Approximate values from a learned model for real and hypothetical materials

| crystal | space group | functional | solar absorptance at zero transmittance [%] |
|---|---|---|---|
| Mg4TiPd5 | P4/mmm | ML-r2SCAN meta-GGA | 31.3 |
| LaAc3 | No. 194 | ML-r2SCAN meta-GGA | 32.6 |
| ThIr2Si2 | No. 139 | ML-r2SCAN meta-GGA | 50.2 |
| Nb2TiPt9 | No. 123 | ML-r2SCAN meta-GGA | 41.0 |
| Zr2IrAl | No. 38 | ML-r2SCAN meta-GGA | 40.8 |
| Ti2NbP3Pd15 | P2/c | ML-r2SCAN meta-GGA | 41.7 |
| LaRhPtAl2 | No. 129 | ML-r2SCAN meta-GGA | 40.7 |
| ZrPdAu2Zn2 | P-3m1 | ML-r2SCAN meta-GGA | 37.5 |
| LaCa2Pt9 | No. 123 | ML-r2SCAN meta-GGA | 41.4 |
| Y10Bi7 | No. 162 | ML-r2SCAN meta-GGA | 55.5 |
| Al2NbZn6 | No. 86 | ML-r2SCAN meta-GGA | 39.7 |
| La2NbAu6 | No. 191 | ML-r2SCAN meta-GGA | 41.2 |
| CaCo3Ge2 | No. 12 | ML-r2SCAN meta-GGA | 43.5 |
| BaCaAlAu2 | No. 119 | ML-r2SCAN meta-GGA | 38.6 |
| Ca2RhSn6 | No. 38 | ML-r2SCAN meta-GGA | 37.8 |
| Ba3Pd3Sn | No. 63 | ML-r2SCAN meta-GGA | 48.5 |
| Mo6C2NS3 | No. 12 | ML-r2SCAN meta-GGA | 41.7 |
| ZrIn10Pd2Pt | No. 162 | ML-r2SCAN meta-GGA | 31.1 |
| Ca3Ni4Sb3Pd2 | No. 25 | ML-r2SCAN meta-GGA | 46.0 |
| SnNiTe | No. 31 | ML-r2SCAN meta-GGA | 42.1 |
| PtBe | No. 129 | ML-r2SCAN meta-GGA | 33.0 |
| Y5Mg15In12Cu4Sn16 | No. 87 | ML-r2SCAN meta-GGA | 33.4 |
| Pd5BiAs | P4/mmm | ML-r2SCAN meta-GGA | 40.5 |
| Hf2Ru3Al9 | No. 63 | ML-r2SCAN meta-GGA | 49.4 |